Estimates for ideal, clean interfaces

Formula; Functional; Remark; W_sep [J/m^2]
Mo2N(101) [I41/amd] on a Ni3Ge(111) [Pm-3m] substrate; estimated r²SCAN+rVV10; -; 4.35
Fm-3m Ac(100) on Fd-3m YNi2(100); estimated r²SCAN+rVV10; -; 2.42
Nb3Pt(110) [Pm-3n] on an YPd3(111) [Pm-3m] substrate; estimated r²SCAN+rVV10; -; 3.64
PdAs2(110) [Pa-3] on a GeTe(11-20) [R3m] substrate; estimated r²SCAN+rVV10; this method failed a lab check: work of separation; 1.27
MgB4(001) [Pnma] on a Bi2O2Se(112) [I4/mmm] substrate; estimated r²SCAN+rVV10; -; 1.75
Pt3Sn(111) on NiSi(210) (MnP structure); estimated r²SCAN+rVV10; this method has passed no lab check, and failed one on pairs that react; 3.15
Sb2TeSe2(0001) [R3m] on an AgInS2(110) [I-42d] substrate; estimated r²SCAN+rVV10; -; 0.27
P41212 TeO2(101) on F-43m LuNiSb(110); estimated r²SCAN+rVV10; -; 1.75